Machine-learning estimates for materials that may not exist (not calculations).

When Zr3Ni2Sn3 [Cmcm] is calculated with ML-r2SCAN, the largest principal value of ω_p is 3.04 eV.
When hexagonal Co2CuGe3 [P63cm] is calculated with ML-r2SCAN, the largest principal value of ω_p is 4.28 eV.
We ran ML-r2SCAN on trigonal La6In5Ga2Pd16 [P3m1] and found that its largest principal value of ω_p is 3.46 eV.
We ran ML-r2SCAN on hexagonal GeNb3O6 [P63/mcm] and found that its largest principal value of ω_p is 2.62 eV.